Estimates for ideal, clean interfaces

{"formula": "Pm-3m HfRu(110) on I4/mcm Mo5Si3(110)", "xc": "ML-predicted r2SCAN+rVV10", "work of separation [J/m²]": 4.12}
{"formula": "P-62m Pd2Si(10-10) on Im-3m V(110)", "xc": "ML-predicted r2SCAN+rVV10", "work of separation [J/m²]": 4.26}
{"formula": "Pm-3m HoRh(111) on Cmcm ZrTe5(010)", "xc": "ML-predicted r2SCAN+rVV10", "work of separation [J/m²]": 1.86}
{"formula": "Pm-3m CuAu3(111) on Fm-3m Co2MnSn(100)", "xc": "ML-predicted r2SCAN+rVV10", "work of separation [J/m²]": 3.2}